# Learned estimates of DFT results for materials that may not exist (not calculations)

When a (0001)-oriented KNaMg11O10F4 surface (P-3m1) is calculated with ML-DFT-r2SCAN, the ionization potential is 2.34 eV.
We ran an ML model of the study of adsorption in HSE06 (starting from r2SCAN's structures) on a (011)-oriented CaAl2B28 surface (P1) and found that its ΔE_F* (HSE06) is -2.20 eV.